{"formula": "potassium copper osmium fluoride K₄CuOsF₁₁", "sg": "P2₁", "xc": "ML-r2SCAN", "bulk modulus [GPa]": 29.7}
{"formula": "HgGa₆GeAs₈", "sg": "C2", "xc": "ML-r²SCAN+rVV10", "bulk modulus [GPa]": 72}
{"formula": "LaSc₂Be₆Zn₃As₉", "sg": "Pmmm", "xc": "ML-r2SCAN", "bulk modulus [GPa]": 79}
{"formula": "Ba3SrCa2Hg6Te12", "sg": "P-43m", "xc": "ML-r²SCAN+rVV10", "bulk modulus [GPa]": 33.7}
{"formula": "EuAg4Ga", "sg": "Cmmm", "xc": "ML-r2SCAN", "bulk modulus [GPa]": 75}
{"formula": "Al-Cu-Ir-Ru compound Al₁₆Cu₁₂Ir₃Ru", "sg": "R3̄m", "xc": "ML-r2SCAN", "bulk modulus [GPa]": 155}
{"formula": "dysprosium indium carbide Dy₃InC", "sg": "Pm3̄m", "xc": "ML-r2SCAN", "bulk modulus [GPa]": 84}
{"formula": "Mg-Rh-In compound MgRh₃In₂", "sg": "P4/mmm", "xc": "ML-r2SCAN", "bulk modulus [GPa]": 159}
{"formula": "Bi3In5S12", "sg": "C2/m", "xc": "ML-r2SCAN", "bulk modulus [GPa]": 43.4}
{"formula": "barium gold arsenide Ba₂AuAs₄", "sg": "P4̄m2", "xc": "ML-r²SCAN+rVV10", "bulk modulus [GPa]": 53}
{"formula": "NaZn(SO4)F", "sg": "C2/c", "xc": "ML-r²SCAN+U", "bulk modulus [GPa]": 72}
{"formula": "Ge₁₁SiN₁₆", "sg": "Pm", "xc": "ML-r2SCAN", "bulk modulus [GPa]": 172}